Estimated by a model fitted to DFT

{"compound": "P63/mcm Ti5Si3(10-10) on Fm-3m Ar(100)", "method": "ML-estimated r²SCAN+rVV10", "remark": "this method failed a lab check: work of separation", "ideal work of separation [J/m²]": 0.24}
{"compound": "LaRh (111) grown on HfGe2 (010)", "method": "ML-estimated r²SCAN+rVV10", "ideal work of separation [J/m²]": 2.63}
{"compound": "Pnma Ir2Si(010) on P42/nmc ZrO2(001)", "method": "ML-estimated r²SCAN+rVV10", "remark": "this method failed a lab check: work of separation", "ideal work of separation [J/m²]": 1.39}
{"compound": "Pm-3m CoAl(111) on Pnma SrY2O4(100)", "method": "ML-estimated r²SCAN+rVV10", "remark": "this method failed a lab check: work of separation", "ideal work of separation [J/m²]": 1.11}
{"compound": "NiTe2 (0001) grown on La2GeI2 (0001)", "method": "ML-estimated r²SCAN+rVV10", "remark": "this method failed a lab check: work of separation", "ideal work of separation [J/m²]": 0.24}
{"compound": "Pt (111) grown on PrPt2 (110)", "method": "ML-estimated r²SCAN+rVV10", "ideal work of separation [J/m²]": 3.71}
{"compound": "CuAl2 (110) grown on TiRu (111)", "method": "ML-estimated r²SCAN+rVV10", "ideal work of separation [J/m²]": 4.63}
{"compound": "Ag (100) grown on NdGa2 (10-12)", "method": "ML-estimated r²SCAN+rVV10", "ideal work of separation [J/m²]": 1.87}
{"compound": "Sn (100) grown on Y6WO12 (11-20)", "method": "ML-estimated r²SCAN+rVV10", "remark": "this method failed a lab check: work of separation", "ideal work of separation [J/m²]": 0.73}
{"compound": "Fm-3m Al(100) on P6322 Ni3N(0001)", "method": "ML-estimated r²SCAN+rVV10", "ideal work of separation [J/m²]": 4.16}
{"compound": "Bi (01-12) grown on YScO3 (100)", "method": "ML-estimated r²SCAN+rVV10", "remark": "this method failed a lab check: work of separation", "ideal work of separation [J/m²]": 0.5}
{"compound": "BiOCl (001) grown on SnSe (010) [Cmcm]", "method": "ML-estimated r²SCAN+rVV10", "ideal work of separation [J/m²]": 0.28}
{"compound": "MoB (001) grown on RuAl (100)", "method": "ML-estimated r²SCAN+rVV10", "ideal work of separation [J/m²]": 6.66}
{"compound": "FePt (100) grown on Ru (10-10)", "method": "ML-estimated r²SCAN+rVV10", "ideal work of separation [J/m²]": 4.44}
{"compound": "Rb2PtCl6 (111) grown on hexagonal MoTe2 (0001)", "method": "ML-estimated r²SCAN+rVV10", "ideal work of separation [J/m²]": 0.29}
{"compound": "RuB2 (110) grown on YSe (100)", "method": "ML-estimated r²SCAN+rVV10", "ideal work of separation [J/m²]": 1.98}